Rough figures, taken from calculations and perturbed at random

zinc-blende gallium phosphide (space group F-43m), vacancy–O complex (VGa–OP) | approximate HSE06 (remark: v_Ga can rearrange into a lower defect) | E_b (O_P^+ + v_Ga^- -> (O_P-v_Ga)^0, energy cost of separating the pair): 2.05 eV